Estimates, from a fitted model

# ML-estimated linear thermal expansion coefficient [10⁻⁶/K]; ML-estimated enthalpy of formation [eV/atom]; ML-estimated total thermal conductivity [W/mK]; ML-estimated Debye characteristic temperature [K]; ML-estimated Young modulus [GPa]
Pb₃O₂F₂ | 20 -1.70 1.10 168 45.1
Zn₀.₈₁Ni₀.₁₉O | 11 -1.69 7.4 468 155
Ca₃Fe₃Cu₃CF₂₂ | 13 -2.74 1.78 344 57
Pd₂In | 15 -0.58 38.6 236 115
Zn₉Cl₂O₈F₁₆ | 20 -1.99 1.54 341 63
BaGa₂C₂ (P-3m1, No. 164) | 10 -0.13 7.5 413 154
Sn2H9C2O7 | 26 -0.99 1.18 274 25.5
PrOs₂.₀₅Si₀.₉₅C | 7.5 -0.50 13.1 325 238
Br₂Pb₃S₂ | 23 -0.72 0.51 144 33.2
TiOs₂ | 6.9 -0.28 13.9 357 314
As1.044Ni0.904Ge0.0048Si0.0432 | 14 -0.33 16.0 347 145
Ge₀.₅₇Sn₀.₄₃ | 6.4 0.02 7.5 271 80
Na₁.₁₆In₁.₁₈Sb₀.₅₉₄Ta₀.₀₆₆O₄ | 15 -1.95 3.42 419 132
La4Gd2Te3O14 | 11 -2.93 1.43 324 107
Mg₂Sc | 17 -0.10 23.6 392 69
Ga₀.₉In₀.₁P | 5.1 -0.50 23.9 420 127
Sc₂Pd | 13 -0.69 9.9 284 78
Cd₄SnS₆ | 11 -0.68 1.47 222 55
La₀.₆Sm₀.₄ScO₃ | 9 -3.90 2.66 515 218
Ti₂Se₀.₉₇S₀.₀₃ | 13 -0.94 3.51 392 172
Li₀.₁K₀.₉YbW₂O₈ (C2/c, No. 15) | 10 -2.76 3.20 356 132
YHO₂ | 10 -2.92 4.89 473 130
Cd₀.₈₆Sb₀.₁₄ | 26 -0.01 25.4 139 33.1
PtRb₂Se₂ | 25 -1.01 1.30 172 39.3
Ni₂Sb₀.₈₅Bi₀.₁₅ | 14 -0.21 18.4 292 138
Ag2SbS3 | 15 -0.19 0.317 164 29.1
Fe₁.₉₂₆P₀.₀₃₅₄Cl₀.₀₀₈₉O₃ | 10 -1.71 8.6 564 200
K₀.₉₈B₀.₂₅Co₀.₇₅O₂ | 18 -1.74 2.53 333 63
YTmGe₂O₇ | 4.1 -2.93 3.76 437 150
Al₅Co₆ | 11 -0.50 42.7 580 241
BaMg₂N₂ | 11 -0.85 4.45 447 144
ordered Cs₁.₅Li₀.₅WO₄ | 28 -2.36 1.11 185 29.6